Surrogate-model predictions

* bulk 2H-WS2, nearest-neighbour pair of the S vacancy and substitutional Sn on the W site: surrogate HSE06 complex binding energy, Sn_W(-1) + v_S(0) → Sn_W–v_S(-1) 0.78 eV
* wurtzite GaN (P63mc), Lu on Ga's site next to Re on Ga's site: ML-HSE06 (remark: shallow levels aren't counted) +3/+2 ionization level above the VBM 0.62 eV
* tetragonal SrTiO3 (I4/mcm), nearest-neighbor pair of substitutional Mo on the Ti sublattice and C on the O site: surrogate HSE06 stabilization energy of the pair in C_O(+6) + Mo_Ti(+2) → C_O–Mo_Ti(+8) -0.43 eV
* TaC, Ta-site Ga with an adjacent Ta vacancy, rock-salt: ML-estimated r2SCAN migration energy 4.7 eV
* diamond-cubic Ge, first-neighbour pair formed by one K atom in place of a host Ge atom and interstitial Li: ML-HSE06 (remark: shallow levels aren't counted) +1/0 charge-state transition energy above the VBM 0.07 eV
* cubic scandium oxide, vanadium in an interstitial position complexed with K in an interstitial position: ML-HSE06 association energy ((Kᵢ–vanadiumᵢ)⁴⁺ formed from Kᵢ⁺ + vanadiumᵢ³⁺, energy cost of separating the pair) -0.53 eV
* corundum (Al2O3), La on Al's site next to Li on Al's site: ML-HSE06 (remark: shallow levels aren't counted) transition level for -1/-2 relative to the VBM 2.11 eV
* AlN, mobile interstitial P, q = +5, wurtzite: ML-estimated r2SCAN rate-limiting migration barrier 2.83 eV
* ZnTe (F-43m), nearest-neighbour configuration of Al substituting for Zn and the Cl interstitial: ML-predicted HSE06 charge-neutral pair binding energy 2.37 eV
* InP (F-43m), Al_In-V_In pair [-3], zinc-blende: ML-predicted r2SCAN migration enthalpy 2.3 eV
* monoclinic ZrO2 (P21/c), C_O-Te_O complex: surrogate HSE06 (remark: shallow levels aren't counted) transition level below conduction band (+8/+6) 4.38 eV
* SiO2 (P3221), N migration by the interstitial mechanism, α-quartz, charge +1: surrogate r2SCAN migration barrier 1.47 eV